{"formula": "AgCuAl2Te4", "sg": "I-42m", "case": "N on Te's site", "xc": "ML-r2SCAN+rVV10 with HSE06 band edges", "remark": "further charges may be stable", "acceptor ionization energy (0/−) [eV]": 0.04}